Estimates from a network trained on simulations (not simulated directly):

Li3Sr2SbO6 [Fddd] was studied in ML-r2SCAN, where its electronic permittivity by r2SCAN equals 3.29.
Pm-3n Nb3Pt(110) on Cmcm Ta3N5(001) was studied in ML-r2SCAN+rVV10 (remark: this method failed a lab check), where its work of separation equals 4.09 J/m².
the Sr₀.₅Pb₀.₅Zr₀.₇₅Ti₀.₂₅O₃/KNb₀.₇₅Sb₀.₂₅O₃ heterojunction (substrate: SrZr₀.₅Sn₀.₅O₃(001)) was studied in an ML model of a dielectric-dependent hybrid + spin-orbit coupling (remark: this method failed a lab check), where its hole barrier from the first layer into the second equals 0.81 eV.
Within ML-RPBE, the (10-12) surface of Ra3MgBe6Cd2Te12 [P-3m1] is found to have an adsorption energy of H by RPBE of 0.76 eV.
Within ML-r2SCAN with HSE06 band edges, a ScPd contact to Si(100), with As segregation (remark: this method failed a lab check) is found to have an electron barrier of 0.18 eV.
Within ML-r2SCAN+rVV10, InScSnO5 [Pbam] is found to have a predicted band gap of 2.61 eV.
Within ML-r2SCAN+rVV10, the (001) surface of KPbCl3 [P21/m] is found to have an ionization energy of 6.66 eV.
Cd₂GaS₂Sb [Cmc2₁] was studied in ML-r2SCAN+rVV10, where its bulk modulus equals 58 GPa.